The following values are all machine-learning estimates of the named functional's results, rather than calculations or measurements. Some random noise has been added.

With ML-r2SCAN, the relaxed work of separation for the TiAl(101)/Al-ended 211 MAX-type Ti2AlN(0001) junction incorporating 12.1 atoms/nm² of Zr (remark: not checked against measurements) is about 3.2 J/m².
Entry for a film of Hf(0001) on polar orthorhombic hafnia-type ZrO2(210) with a sheet density of 6.0e14 Mg atoms per cm² at the interface (remark: this method failed a lab check: a work of adhesion's change between two substrates): ML-r2SCAN+rVV10 relaxed film-substrate work of separation = 1.8 J/m2.
If ML-HSE06 is used for vanadium occupying one Ge site and W on the Ge sublattice side by side in SiGe (F-43m), the resulting binding energy (cost of moving the two defects far apart, all species neutral) is 1.5 eV.
As for substitutional Be on the Si site at the Si(111) face beneath a layer of YGe (CrB type) (remark: an idealized interface), the interfacial segregation energy (energy at the preferred interface site, taking the semiconductor interior as zero) with ML-r2SCAN comes out at about -1.5 eV.
Result for Cr at an interstitial site at the interface of SiGe(001) with an overlayer of NbRh3 (remark: an idealized interface), ML-r2SCAN level, segregation energy: about -1.9 eV.
Within the ML-r2SCAN+rVV10 approximation, the relaxed work of separation (cost per unit area of detaching the film, with the impurity on the more favourable face) for the Al(001)/corundum-type Al2O3(0001) stack with 8.2e14 atoms/cm² of N between the layers (remark: this method failed a lab check: a work of adhesion's change between two substrates) takes the value about 1.6 J/m².
Within ML-r2SCAN, the relaxed work of adhesion for an interface holding a sheet density of 4.9e14 O atoms per cm² between TiN(001) and LaAlO3(11-20) (rhombohedral perovskite structure) (remark: not checked against measurements) comes to 2.1 J/m².
When the Zn_Si substitutional defect in the interfacial region of La/Si(110) (remark: an idealized interface) is treated with ML-r2SCAN, the segregation energy per dopant atom is -2.2 eV.
We report the ML-r2SCAN interface segregation energy (lowest-energy interface site minus semiconductor bulk site) for Te on the Si sublattice at the HfMo2 (relaxed from COD 1522747)/Si(110) interface (remark: an idealized interface) as about -1.91 eV.
